Within ML-r2SCAN, Y5SbAg4 [P4/mmm] is found to have an interband ε2 at 2 eV of 9.5.

orthorhombic Cl4RaZn [Pbcn] was studied in ML-r²SCAN+rVV10, where its zero-point energy (ZPE) equals 26.1 meV/atom.

SrSc2CeO6 [Cmce] was studied in ML-r2SCAN, where its average LO phonon energy equals 68.3 meV.

orthorhombic AsB2Sb [Pmmn] was studied in ML-r2SCAN, where its Fröhlich α (electrons) equals 0.0150.